Task: estimate the ML-r2SCAN+rVV10 result for Ag(111) on Ca-ended CaSnO3(010) (orthorhombic perovskite structure) (remark: this method failed a lab check).
Answer: W_sep 0.75 J m⁻²

Task: estimate the ML-r2SCAN+rVV10 result for the tungsten (110)/lithium oxide (110) interface (remark: this method failed a lab check).
Answer: W_sep 1.53 J m⁻²